These calculated values have been blurred a little, so none is exact.

With the approximate HSE06 + spin-orbit coupling functional, the ΔEv (Si0.96875Sn0.03125 relative to Si0.375Ge0.625) for the junction between Si1−xSnx (x = 0.03125) and Si1−xGex (x = 0.625), coherently strained to (110)-oriented Si works out to -0.5 eV.
The approximate r²SCAN+rVV10 data give the energy per unit area to separate the interface into unrelaxed slabs for monolayer MoTe2 on a CoSi2(111) electrode as 0.2 J/m2.
The approximate HSE value of the ΔEv (InAs relative to GaSb) for the junction between the InAs layer and the underlying (001)-oriented GaSb is about -0.47 eV.
The predicted metastable trap depth Ec − Et (+2/+1) for an O vacancy adjacent to N substituting for O in bixbyite indium sesquioxide (#206), using approximate HSE, is 1.70 eV.
Estimated E_bind (neutral pair from neutral constituents, positive = bound) for an interstitial O atom adjacent to a C antisite on the Si site in 4H-carborundum (remark: C_Si–O_i can rearrange into a lower defect) (approximate HSE): 1.38 eV.
We consider the Mg-on-Al or Mg-on-Ga substitutional defect at the interface of Al0.5Ga0.5As on (001) GaAs (1.56·10¹⁴ at./cm²), for which the approximate HSE interfacial segregation energy relative to bulk GaAs is 0.00 eV.
Density functional theory with approximate HSE puts the peak energy of the highest guest-atom jump for Ge migration by the vacancy mechanism in C (Fd-3m, diamond-cubic, on C's site, paired with a vacancy of C, charge -2) at 8.5 eV.
Note that the approximate r²SCAN+rVV10 with HSE06 band edges electron injection barrier for a Pd3S(001) [Cmcm]/Au2O3(110) [Fdd2] stack (remark: this method failed a lab check: a barrier's change between two metals on one substrate) is 1.20 eV.
Next is indium in platinum at 850 K, where approximate r²SCAN puts the segregation energy at the most favorable site at about -0.1 eV.
Approximate r²SCAN with HSE06 band edges predicts the hole injection barrier for a Dy contact to 3C-SiC(001) (remark: this method failed its lab check; 4f levels left out) to be 1.5 eV.
The predicted activation barrier for migration along the (0 1 0) plane (upper bound) for Sr migration by the vacancy mechanism in HfO2 (Pca21, polar orthorhombic, on Hf's site, paired with a vacancy of Hf, charge -6), using approximate r²SCAN, is 3.4 eV.
According to approximate PBE0, the trap level Et − Ev (-1/-2) for an O vacancy in baddeleyite-type hafnium dioxide equals 6.25 eV.
